At the ML-r2SCAN+U level, Mg$_{3}$Mn$_{4}$CrP$_{4}$O$_{21}$ (space group P$\bar{1}$, #2) (remark: without LO-TO splitting) shows a top zone-centre optical mode of 1120 1/cm.
According to ML-r2SCAN+U, Mg$_{24}$CdZn$_{4}$Ni$_{3}$S$_{32}$ (space group I4/mmm, #139) has a modulus of elasticity in shear of 58 GPa.